K2ZnH4 (space group I4/mmm), Zn on K's site / ML-DD-RSH-CAM (remark: further charges may be stable) / charge-state transition level (0/−1) referenced to the VBM: 4.09 eV
InGaAlN3 (space group Imm2), Mn substituting for In (Mn_In) / ML-DD-RSH-CAM (remark: further charges may be stable) / charge-state transition level (0/−1) referenced to the VBM: 1.74 eV
LaCuOS (space group P4/nmm), Ti substituting for S (Ti_S) / ML-r²SCAN with HSE06 band edges (remark: further charges may be stable) / charge-state transition level (0/−1) referenced to the VBM: 1.77 eV
AlGeO3 (space group P-31m), C on O's site / ML-r²SCAN with HSE06 band edges (remark: further charges may be stable) / charge-state transition level (0/−1) referenced to the VBM: 3.14 eV
ordered W0.875Mo0.125Se2 (space group P-6m2), H in an interstitial position (H_i) / ML-r²SCAN+rVV10 with HSE06 band edges (remark: further charges may be stable) / charge-state transition level (0/−1) referenced to the VBM: 1.43 eV
Zn4SiN4 (space group Pbca), Li substituting for Zn (Li_Zn) / ML-r²SCAN with HSE06 band edges (remark: further charges may be stable) / charge-state transition level (0/−1) referenced to the VBM: 0.34 eV
CsYCdTe3 (space group P2221), Cd antisite on the Cs site (Cd_Cs) / ML-HSE06 (remark: further charges may be stable) / charge-state transition level (0/−1) referenced to the VBM: 1.02 eV
Mg8Ga3Cu4NiSe16 (space group Pm), Cu on Mg's site / ML-HSE06 (remark: further charges may be stable) / charge-state transition level (0/−1) referenced to the VBM: 0.51 eV
LaZnAsO (space group P4/nmm), Mg on La's site / ML-r²SCAN with HSE06 band edges (remark: further charges may be stable) / charge-state transition level (0/−1) referenced to the VBM: 0.00 eV
BeAs2 (space group C2/c), C substituting for As (C_As) / ML-DD-RSH-CAM (remark: further charges may be stable) / charge-state transition level (0/−1) referenced to the VBM: 0.00 eV
MgTe2 (space group Pa-3), Br substituting for Te (Br_Te) / ML-HSE06 (remark: further charges may be stable) / charge-state transition level (0/−1) referenced to the VBM: 0.87 eV
ordered SnSe0.8S0.2 (space group Imm2), S vacancy (V_S) / ML-DD-RSH-CAM (remark: further charges may be stable) / charge-state transition level (0/−1) referenced to the VBM: 0.08 eV
ScIn2N3 (space group P63mc), Sc vacancy / ML-r²SCAN with HSE06 band edges (remark: further charges may be stable) / charge-state transition level (0/−1) referenced to the VBM: 1.27 eV
CaMgNbAgRhO8 (space group P-1), Pd substituting for Nb (Pd_Nb) / ML-HSE06 (remark: further charges may be stable) / charge-state transition level (0/−1) referenced to the VBM: 0.64 eV
La3AlO6 (space group Cmc21), Ba on Al's site / ML-HSE06 (remark: further charges may be stable) / charge-state transition level (0/−1) referenced to the VBM: 1.32 eV
CaB4S7 (space group Pmn21), N on S's site / ML-HSE06 (remark: further charges may be stable) / charge-state transition level (0/−1) referenced to the VBM: 0.43 eV